Please note that all values here are machine-learned estimates of the indicated method's results, not actual calculations or measurements. Some random noise has been added.

Within ML-estimated HSE06, the cluster binding energy (isolated neutral vacancy and dopants minus the neutral cluster) for the Te2Ga2V cluster in germanium comes to 5.79 eV.
The value we adopt for the ML-estimated HSE06 binding energy (cost of moving the two defects far apart, all species neutral) of the nearest-neighbour configuration of interstitial Ta and the Cr_Si substitutional defect in SiGe, ordered as zinc blende (the real alloy is random) is 2.3 eV.
With the ML-estimated HSE06 functional, the interstitial-to-cluster binding energy for the Sn3V cluster in Ge (Fd-3m) after capturing an extra Hf atom between lattice sites (remark: all defects neutral) works out to 2.10 eV.
We report the ML-estimated HSE06 pairwise binding energy for Ni at an interstitial site in the first coordination shell of Se occupying one Ge site in Ge (Fd-3m) (remark: all defects neutral) as 0.7 eV.
Q: What is the ML-estimated HSE06 neutral-pair binding energy for Fe on the Si sublattice directly beside the Co-on-Ge substitution in SiGe? A: 0.5 eV.
Note on a single Al interstitial in the first coordination shell of Ba substituting for Si in silicon (remark: all defects neutral): pairwise binding energy with ML-estimated HSE06 is 3.34 eV.
ML-estimated HSE06 predicts the pair dissociation energy (energy needed to split the neutral pair into isolated neutral defects) for a defect pair in silicon with substitutional Ba on the Si site next to the H interstitial to be 2.3 eV.
Applied to a single Fe interstitial immediately neighbouring one C atom in an interstitial position in Ge, ML-estimated HSE06 gives the association energy (energy released on pairing, with all species neutral) as 2.12 eV.
Within the ML-estimated HSE06 approximation, the association energy (energy released on pairing, with all species neutral) for SiGe, ordered as zinc blende (the real alloy is random) with the Ru_Si substitutional defect sitting right next to Ba occupying one Ge site takes the value 2.0 eV.
Modelling a single Li interstitial added to the vacancy-centred B2V cluster in Ge with ML-estimated HSE06, one finds that the trapping energy (energy released when the neutral cluster binds one more neutral interstitial) is 2.1 eV.
Note that the ML-estimated HSE06 association energy (energy released on pairing, with all species neutral) for the Pt-on-Si substitution and interstitial Hf in adjacent positions in the SiGe, ordered as zinc blende (the real alloy is random) lattice is 1.9 eV.
For Cd on the Si sublattice as a nearest neighbour of Zr at an interstitial site in Si, we find the ML-estimated HSE06 pairing energy (isolated neutral defects minus neutral pair, positive if bound) to be 2.2 eV.
The entry for the vacancy-dopant cluster AsV in Si (Fd-3m) after capturing an extra Nb atom between lattice sites records the ML-estimated HSE06 neutral-interstitial binding energy as 3.0 eV.
Using ML-estimated HSE06, we find that the binding energy (cost of moving the two defects far apart, all species neutral) for SiGe (F-43m) containing Ag at a site normally held by Ge and a single Zr atom replacing Ge as nearest neighbours is 0.9 eV.
The ML-estimated HSE06 prediction for the defect binding energy (pair and separate parts all uncharged, positive means bound) of an extra Co atom between lattice sites and substitutional Ru in adjacent positions in the Si (Fd-3m) lattice is 1.4 eV.
